Estimated by a model fitted to DFT

4H-carborundum (#186), F_i–Pd_C center by surrogate HSE → complex binding energy (Pd_C^2+ + F_i^+ ⇌ (Pd_C-F_i)^3+, positive = bound) 0.87 eV
β-trisilicon tetranitride, O_N–Li_Si center by surrogate HSE → complex binding energy (Li_Si^2- + O_N^+ ⇌ (Li_Si-O_N)^-, positive = bound) 2.72 eV
w-aluminium nitride, Mn_Al–Cl_N center by estimated HSE → complex binding energy (neutral pair from neutral constituents, positive = bound) 3.99 eV
alpha-quartz silicon(IV) oxide, Li_i–Cu_i center by estimated HSE → complex binding energy (Cu_i^2+ + Li_i^+ ⇌ (Cu_i-Li_i)^3+, positive = bound) -1.48 eV
rutile titanium(IV) oxide, Mn_i–V_Ti center by surrogate HSE → complex binding energy (V_Ti^4- + Mn_i^2+ ⇌ (V_Ti-Mn_i)^2-, positive = bound) 1.63 eV
diamond-cubic germanium, Te_Ge–C_Ge center by ML-predicted HSE → complex binding energy (C_Ge^0 + Te_Ge^2+ + 2 e⁻ ⇌ (C_Ge-Te_Ge)^0, positive = bound) 0.42 eV
diamond cubic elemental silicon (#227), Te_Si–Mo_Si center by surrogate HSE → complex binding energy (Mo_Si^0 + Te_Si^+ ⇌ (Mo_Si-Te_Si)^+, positive = bound) 1.06 eV
m-hafnium dioxide, V_Hf–V_Hf center by surrogate HSE → complex binding energy (V_Hf^- + V_Hf^- ⇌ (V_Hf-V_Hf)^2-, positive = bound) 1.62 eV
zincblende SiGe, N_Ge–As_Si center, atomically ordered alloy by estimated HSE → complex binding energy (EF at the CBM, positive = bound) 1.26 eV
zinc-blende GaP (F-43m), Be on Ga's site next to Li on Ga's site by ML-estimated HSE → complex binding energy (EF at the CBM, positive = bound) -0.7 eV
wurtzite gallium mononitride (#186), N_i–K_Ga center by ML-HSE → complex binding energy (neutral pair from neutral constituents, positive = bound) 2.95 eV
zincblende zinc monoselenide (#216), Nb_Zn–In_Zn center by surrogate HSE → complex binding energy (EF at midgap, positive = bound) -0.23 eV
β-gallia, O_i–Na_i center by estimated HSE → complex binding energy (Na_i^+ + O_i^0 ⇌ (Na_i-O_i)^+, positive = bound) 0.3 eV
baddeleyite (zirconium oxide), K_i–H_i center by ML-HSE → complex binding energy (Fermi level at the host's own trapped hole's level, positive = bound) -0.02 eV
zinc-blende GaAs (F-43m), Ti on Ga's site next to interstitial C by ML-predicted HSE → complex binding energy (EF at the CBM, positive = bound) 0.76 eV
ZrSiO4 (zirconium(IV) silicate) (#141), Fe_i–V_O center by estimated HSE → complex binding energy (neutral pair from neutral constituents, positive = bound) 1.04 eV